Machine-learning estimates, not calculations

Q: What does ML-r²SCAN+rVV10 give for P63/mmc MnTe(10-10) on P-3m1 Mg3Sb2(10-11)?
A: The work of separation (WoS) is 0.44 J m-2.

Q: What does ML-r²SCAN+rVV10 give for Tc(10-11) (P6_3/mmc)/MoO2(001) (P4_2/mnm)?
A: The work of separation (WoS) is 3.09 J m-2.

Q: What does ML-r²SCAN+rVV10 give for Pt3Ge2(100) (Pnma)/LaGa2(0001) (P6/mmm)?
A: The work of separation (WoS) is 3.26 J m-2.

Task: estimate the ML-r²SCAN+rVV10 result for Ga(010)/ZrSi2(001) (remark: this method has passed no lab check, and failed one on pairs that react).
Answer: interfacial cleavage energy 1.97 J m-2

Q: What does ML-r²SCAN+rVV10 give for Fm-3m Au(111) on Pm-3m LaPd3(111)?
A: The work of separation (WoS) is 2.76 J m-2.

Q: What does ML-r²SCAN+rVV10 give for R-3m Sb(01-15) on Fm-3m Cu(111)?
A: The work of separation (WoS) is 1.54 J m-2.

Q: What does ML-r²SCAN+rVV10 give for Pb(111)/MoO2(010) (remark: this method has passed no lab check, and failed one on pairs that react)?
A: The interfacial cleavage energy is 0.51 J m-2.

Task: estimate the ML-r²SCAN+rVV10 result for MoB2(10-11) (R-3m)/Mg2SiO4(100) (Pnma) (remark: this method failed a lab check: work of separation).
Answer: work of separation (WoS) 1.53 J m-2

Q: What does ML-r²SCAN+rVV10 give for TbMg(111) (Pm-3m)/La10Si8O3(10-10) (P6/mmm)?
A: The work of separation (WoS) is 1.69 J m-2.

Task: estimate the ML-r²SCAN+rVV10 result for Pb(111) (Fm-3m)/YOF(0001) (R-3m) (remark: this method failed a lab check: work of separation).
Answer: work of separation (WoS) 0.29 J m-2

Task: estimate the ML-r²SCAN+rVV10 result for K2S(111) (Fm-3m)/SrSb2O6(11-20) (P-31m).
Answer: work of separation (WoS) 0.91 J m-2

Q: What does ML-r²SCAN+rVV10 give for Fm-3m Pd(100) on Pnma Sr2Sn(100) (remark: this method failed a lab check: work of separation)?
A: The work of separation (WoS) is 2.31 J m-2.

Q: What does ML-r²SCAN+rVV10 give for SnF3(111) (Fm-3m)/Ge(111) (Fd-3m)?
A: The work of separation (WoS) is 0.58 J m-2.

Task: estimate the ML-r²SCAN+rVV10 result for P42/mbc SeO2(100) on Pnma SrCaGe(001).
Answer: work of separation (WoS) 2.83 J m-2

Q: What does ML-r²SCAN+rVV10 give for Mo(110) on Hf-ended SrHfO3(010) (orthorhombic perovskite structure) (remark: this method failed a lab check: a work of adhesion's change between two substrates)?
A: The interfacial cleavage energy is 1.77 J m-2.

Task: estimate the ML-r²SCAN+rVV10 result for P6/mmm ZrB2(11-20) on Fm-3m Al(100).
Answer: work of separation (WoS) 3.28 J m-2

Task: estimate the ML-r²SCAN+rVV10 result for Mo2GaC(0001) (P6_3/mmc)/K3Bi(10-10) (P6_3/mmc) (remark: this method failed a lab check: work of separation).
Answer: work of separation (WoS) 1.28 J m-2

Task: estimate the ML-r²SCAN+rVV10 result for LaRh2(110) (Fd-3m)/GeTe(110) (Fm-3m) (remark: this method failed a lab check: work of separation).
Answer: work of separation (WoS) 2.48 J m-2

Task: estimate the ML-r²SCAN+rVV10 result for V(110)/CeO2(110) (remark: this method failed a lab check: a work of adhesion's change between two substrates).
Answer: interfacial cleavage energy 3.28 J m-2

Q: What does ML-r²SCAN+rVV10 give for CuSe2(010) (Pnnm)/Ru5Si3(010) (Pbam)?
A: The work of separation (WoS) is 2.23 J m-2.

Task: estimate the ML-r²SCAN+rVV10 result for P213 CoSi(111) on P6/mmm MgB2(10-10).
Answer: work of separation (WoS) 4.32 J m-2

Task: estimate the ML-r²SCAN+rVV10 result for Fe3Al2Si4(010) (Cmcm)/RhTe(10-10) (P6_3/mmc).
Answer: work of separation (WoS) 2.38 J m-2

Task: estimate the ML-r²SCAN+rVV10 result for Li(100) (Im-3m)/Fe2B(101) (I4/mcm).
Answer: work of separation (WoS) 2.42 J m-2

Q: What does ML-r²SCAN+rVV10 give for P4/mmm TiAl(110) on Fddd TiGe2(111)?
A: The work of separation (WoS) is 2.7 J m-2.